| Crystal | Symmetry | System | Theory | Remark | Result |
|---|---|---|---|---|---|
| TiAl(101)/α-cristobalite-structured SiO2(111) stack | - | - | ML-r2SCAN+rVV10 | this method failed a lab check | interfacial work of separation 1.14 J/m^2 |
| (11-20)-oriented trigonal MoSeS surface | P-3m1, trigonal | from the bulk band edges | ML-r2SCAN+rVV10 | - | valence band maximum below the vacuum level 5.17 eV |
| (111)-oriented monoclinic Zr2HfSc6 surface | C2/m, monoclinic | - | ML-DFT (r2SCAN) | - | surface energy γ 1.46 J/m^2 |
| Ni3Fe/a-HfO2 interface, with 7 interfacial O atoms per nm² | - | - | ML-DFT (r2SCAN) | a learned potential made the glass; this method failed a lab check | effective workfunction Φ_eff 5.41 eV |
| hexagonal Ti2N2S | P6_3/mmc, hexagonal | - | ML-r2SCAN, quasi-harmonic to first order | - | average linear CTE at room temperature (r2SCAN) 8.4 ppm/°C |
| Eu6Zn3Co3Ge13 | P3m1 | - | ML-DFT (r2SCAN) | - | heat of formation -0.48 eV per atom |
| AuIn2(111) contact to single-layer ZrNCl | - | - | ML-r2SCAN+rVV10 with HSE06 band edges | this method failed a lab check | E_c − E_F at the interface 0.16 eV |
| KTlSiSb2O | C2/m | - | ML-r2SCAN+rVV10 | - | heat of formation -0.82 eV per atom |
| monoclinic V3Mn2C4 | C2/m, monoclinic | - | ML-r2SCAN, quasi-harmonic to first order | - | average linear CTE at room temperature (r2SCAN) 7.3 ppm/°C |
| Zr6Cr2Ni12SnPd3 | R3m | - | ML-DFT (r2SCAN) | - | free-carrier plasma frequency 1.83 eV |
| Ag(111) contact to single-layer ZrS2 | - | - | ML-r2SCAN+rVV10 | - | unrelaxed work of adhesion 0.85 J/m^2 |
| tetragonal NiErBC | P4/nmm, tetragonal | - | ML-hybrid DFT (HSE06) | 4f levels left out | predicted electronic band gap 0.00 eV |
| a-SiO2/a-HfO2 interface with Ac–Pm oxide interlayer (cation ratio 75:25) | - | - | ML-DFT (r2SCAN) | a learned potential made the glass; this method failed a lab check; the HfO2 is largely crystalline | ΔV_th -0.587 V |
| cubic ordered Mg0.25Hg0.75Te | P-43m, cubic | - | ML-G0W0 with spin-orbit coupling | - | predicted electronic band gap 0.58 eV |
| tetragonal Zr6Cs4BI17 | P-42_1m, tetragonal | - | ML-hybrid DFT (HSE06) | - | predicted electronic band gap 1.22 eV |
| (11-20)-oriented trigonal Ta5Tl3O14 surface | P31m, trigonal | - | ML-r2SCAN+U+rVV10 | - | surface energy γ 1.16 J/m^2 |
| tetragonal Au2Ga3La3Br4F12 | P-4m2, tetragonal | - | ML-r2SCAN+rVV10 | - | predicted electronic band gap 1.19 eV |
| monoclinic C14H12CoN4O2 | Cc, monoclinic | - | ML-r2SCAN+rVV10 | - | predicted electronic band gap 1.71 eV |
| glassy AlSiScLaOxNy (Al:Si:Sc:La = 56:18:19:7, O:N = 82:18) | - | - | ML-DFT (r2SCAN) | a learned potential made the glass | predicted electronic band gap taking tail states into account 3.35 eV |
| Mo(110)/BeS(110) | - | - | ML-r2SCAN+rVV10 with HSE06 band edges | this method failed a lab check | E_c − E_F at the interface 1.23 eV |
| P63/mmc Ru(10-10) on Fm-3m KI(100) | - | - | ML-r2SCAN+rVV10 with HSE06 band edges | this method failed a lab check | E_c − E_F at the interface 1.47 eV |
| CsAgMgTe2 | I-4m2 | - | ML-r2SCAN+rVV10 | - | hole effective mass m_h* 0.79 mₑ |
| monoclinic C16H14CdN6 | P2_1/c, monoclinic | - | ML-r2SCAN+rVV10 | - | predicted electronic band gap 3.01 eV |
| glassy SiYOxNy (Si:Y = 52:48, O:N = 73:27) | - | - | ML-DFT (r2SCAN) | a learned potential made the glass | energy of formation -2.82 eV per atom |